Neural-network predictions for known or invented materials (not first-principles results):

[ML-r2SCAN meta-GGA] Rh3Fe on top of a-SiO2 (remark: a learned potential made the glass; this method failed a lab check): effective work function (EWF) = 4.6 eV
[ML-r2SCAN meta-GGA] largely disordered Os3W on amorphous ZrO2 with 7 O/nm² between them (remark: a learned potential made the glass; this method failed a lab check): effective work function (EWF) = 5.1 eV